Compound  Space group  System  Theory  Remark  Result
W₂Ge₃P₆Se  P3m1  temperature: 300  ML-r2SCAN+rVV10  -  mean lattice thermal conductivity with one isotope of each element at 300 K by the Boltzmann equation in r2SCAN 55 W/(m K)
film of TiSi₂(010) (Fddd) on Cu₂CdGeSe₄(001) (I4̄2m)  -  -  ML-r2SCAN+rVV10 with HSE06 band edges  this method failed a lab check  electron barrier 0.15 eV
Zn₂Ge₂HN₇  Pna2₁  -  ML-r2SCAN  -  mean lattice thermal conductivity with one isotope of each element at 300 K by the Boltzmann equation in r2SCAN 12.1 W/(m K)
Y8Hf2RhSe3S7  P2/m  -  ML-r2SCAN  -  bulk modulus 88 GPa
Pt3Sn(111) on Hf-ended SrHfO3(010) (orthorhombic perovskite structure)  -  -  ML-r2SCAN+rVV10 with HSE06 band edges  -  electron barrier 3.18 eV
CuAu(101)/polar orthorhombic hafnia-type ZrO₂(110) stack  -  -  ML-r2SCAN+rVV10  this method failed a lab check  work of separation 1.18 J/m²
La₀.₄₂Si₀.₂₇Ga₀.₁₈Ti₀.₁₃O₁.₇ glass  -  -  ML-r2SCAN  a learned potential made the glass  formation energy -3.24 eV/atom
KAgZrS₃  P2₁/m  -  ML-r2SCAN+rVV10  -  shear modulus 20.1 GPa
As₂₃Si₂₀Te₅₇ glass  -  -  ML-HSE06  a learned potential made the glass  predicted gap without tail states 1.59 eV
CaIn₂P₂  P6₃/mmc  -  ML-r2SCAN  -  bulk modulus 60 GPa
Zr₃Nd₃NiSn₃  P3m1  -  ML-r2SCAN  4f levels left out  predicted band gap 0.00 eV
Cs₆Au₂I₃Cl  C2/m  -  ML-r2SCAN  -  shear modulus 4.73 GPa